Machine-learning estimates, not calculations

Formula & Symmetry & System & Method & Migration barrier [eV] \\
\hline
orthorhombic YF$_{3}$ & - & hafnium hopping between interstitial positions, +2 charge state & ML-estimated DFT-r2SCAN & 1.72 \\
orthorhombic Si$_{2}$N$_{2}$O & - & tungsten hopping between interstitial positions, +1 charge state & surrogate DFT-r2SCAN & 0.76 \\
corundum Al$_{2}$O$_{3}$ & - & nitrogen hopping between interstitial positions, -1 charge state & ML-estimated DFT-HSE06 & 1.91 \\
Si3N4 & P63/m & Ti migration by the interstitial mechanism, β-phase, charge +4 & surrogate DFT-r2SCAN & 0.55 \\